Calculated results with some random noise added

- monoclinic ZrO2, substitutional N on the O sublattice beside a Hf_Zr substitution: approximate HSE06 transition level above valence band (+4/+2) 1.84 eV
- alpha-Al2O3 (R-3c), C_Al-Zn_Al pair: approximate HSE06 pair binding energy (C_Al(+1) + Zn_Al(-1) → C_Al–Zn_Al(0)) 1 eV
- bulk 2H-MoS2, Se substituting for S paired with a V_Mo vacancy: approximate HSE06 charge-neutral pair binding energy 0.6 eV
- cubic Sc2O3, Al_Sc substitutional defect as a nearest neighbour of the V_Sc defect: approximate HSE06 binding energy with pair and constituents neutral 0.62 eV
- monoclinic HfO2, complex of Ba substituting for Hf and C at an O site: approximate HSE06 (remark: the host may rearrange around Ba_Hf–C_O(+4); Ba_Hf–C_O(+4) may not be converged) transition level for +4/+2 relative to the VBM 2.18 eV
- AlN (P63mc), interstitial La [+3], wurtzite: approximate r2SCAN (remark: In r2SCAN a form with the displaced host atom further from the guest, or the host further rearranged, lies up to 1.0 eV below the lowest compact form) kinetic barrier to long-range diffusion (within the (0 0 1) plane) 2.16 eV
- TiSi2 (Fddd), B migration by the interstitial mechanism, C54: approximate r2SCAN activation energy for migration (along [1 1 0]) 1.83 eV
- GaAs (F-43m), Li(i) in the +1 charge state, zinc-blende: approximate r2SCAN rate-limiting migration barrier (in all three dimensions) 0.13 eV